ML-r²SCAN+rVV10 with HSE06 band edges gives CdZnTe₂(100) [zincblende (110)] covered by copper aluminum diselenide (110) a ΔEv (CuAlSe₂ relative to CdZnTe₂) of -0.24 eV.
ML-r²SCAN+rVV10 with HSE06 band edges gives lanthanum zirconate (110) covered by yttrium orthoaluminate (100) a ΔEv (YAlO₃ relative to La₂Zr₂O₇) of -0.73 eV.
ML-r²SCAN+rVV10 with HSE06 band edges gives molybdenum diselenide (0001) covered by magnesium telluride (101̄0) a ΔEv (MgTe relative to MoSe₂) of -0.43 eV.
ML-r²SCAN+rVV10 with HSE06 band edges gives P63/mmc BaAgP(10-12) on R-3c Fe2O3(10-11) a ΔEv (BaAgP relative to Fe₂O₃) of 2.28 eV.
ML-r²SCAN+rVV10 with HSE06 band edges gives C2/c Ba2ZnO3(010) on P-4m2 AlGaAs2(100) [zincblende (110)] a ΔEv (Ba₂ZnO₃ relative to AlGaAs₂) of 0.23 eV.
ML-r²SCAN+rVV10 with HSE06 band edges predicts that C2/m BiSe2(10-1) on Fm-3m BaS(100), fit 2 has a ΔEv (BiSe₂ relative to BaS) of 0.65 eV.
ML-r²SCAN+rVV10 with HSE06 band edges predicts that zinc telluride (100) covered by neodymium oxytelluride (103) (remark: 4f levels left out) has a ΔEv (Nd₂O₂Te relative to ZnTe) of -0.38 eV.
ML-r²SCAN+rVV10 with HSE06 band edges predicts that ScAlN₂(100) [wurtzite (11-20)] covered by gold(I) bromide (001) has a ΔEv (AuBr relative to ScAlN₂) of -0.28 eV.
ML-r²SCAN+rVV10 with HSE06 band edges gives R-3c Ga2O3(01-12) on F-43m TiCoSb(110) a ΔEv (Ga₂O₃ relative to TiCoSb) of -3.33 eV.
ML-r²SCAN+rVV10 with HSE06 band edges predicts that bismuth selenide (0001) covered by magnesium chloride (0001) has a ΔEv (MgCl₂ relative to Bi₂Se₃) of -3.15 eV.
ML-r²SCAN+rVV10 with HSE06 band edges predicts that copper(I) chloride (110) covered by zinc oxide (101̄0) has a ΔEv (ZnO relative to CuCl) of -1.58 eV.
ML-r²SCAN+rVV10 with HSE06 band edges predicts that zinc chloride (010) covered by strontium oxide (100) has a ΔEv (SrO relative to ZnCl₂) of 1.72 eV.